Surrogate-model predictions for possibly hypothetical materials:

ML-r²SCAN+rVV10 shifted to the HSE06 gap predicts that PuIn2RbBr6 (#1) has an ideal solar cell efficiency η (thickness L = 0.5 μm, direct absorption) of 1.3 %.
ML-r²SCAN shifted to the HSE06 gap predicts that Zn3TaY2SbO11 (#2) has an ideal solar cell efficiency η (thickness L = 0.5 μm, direct absorption) of 0.1 %.
ML-r²SCAN+rVV10 shifted to the HSE06 gap gives C8H12CuN4Cs6Al2 (#14) an ideal solar cell efficiency η (thickness L = 0.5 μm, direct absorption) of 0.4 %.
ML-r²SCAN+U shifted to the HSE06 gap gives Mo2OF4 (#14) an ideal solar cell efficiency η (thickness L = 0.5 μm, direct absorption) of 5.4 %.
ML-r²SCAN+rVV10 shifted to the HSE06 gap predicts that C8H8MgF6N4Sb (#2) has an ideal solar cell efficiency η (thickness L = 0.5 μm, direct absorption) of 1.4 %.
ML-r²SCAN+rVV10 shifted to the HSE06 gap gives SnBa4S5 (#87) an ideal solar cell efficiency η (thickness L = 0.5 μm, direct absorption) of 8.1 %.
ML-r²SCAN+rVV10 shifted to the HSE06 gap gives NdLiNa2Br6 (#146) an ideal solar cell efficiency η (thickness L = 0.5 μm, direct absorption) of 0.0 %.
ML-r²SCAN+rVV10 shifted to the HSE06 gap gives Cd2EuI6 (#166) an ideal solar cell efficiency η (thickness L = 0.5 μm, direct absorption) of 8.0 %.
ML-r²SCAN+U+rVV10 shifted to the HSE06 gap predicts that CrLaSeO6 (#163) has an ideal solar cell efficiency η (thickness L = 0.5 μm, direct absorption) of 0.2 %.
ML-r²SCAN+U shifted to the HSE06 gap predicts that NpGeV2O8 (#35) has an ideal solar cell efficiency η (thickness L = 0.5 μm, direct absorption) of 15.8 %.
ML-r²SCAN+rVV10 shifted to the HSE06 gap gives ZnMg2SbAs (#121) an ideal solar cell efficiency η (thickness L = 0.5 μm, direct absorption) of 21.3 %.
ML-r²SCAN+rVV10 shifted to the HSE06 gap predicts that KNaSn2Sb2 (P3m1) has an ideal solar cell efficiency η (thickness L = 0.5 μm, direct absorption) of 11.8 %.
ML-r²SCAN+rVV10 shifted to the HSE06 gap predicts that Pd3(TeO3)2Br2 (C2/m) has an ideal solar cell efficiency η (thickness L = 0.5 μm, direct absorption) of 7.2 %.
ML-r²SCAN shifted to the HSE06 gap predicts that TaRhO4 (#30) has an ideal solar cell efficiency η (thickness L = 0.5 μm, direct absorption) of 5.6 %.
ML-r²SCAN+rVV10 shifted to the HSE06 gap predicts that Tl2LiRhBr6 (P-3m1) has an ideal solar cell efficiency η (thickness L = 0.5 μm, direct absorption) of 4.8 %.
ML-r²SCAN+rVV10 shifted to the HSE06 gap predicts that CoSBr (#59) has an ideal solar cell efficiency η (thickness L = 0.5 μm, direct absorption) of 27.6 %.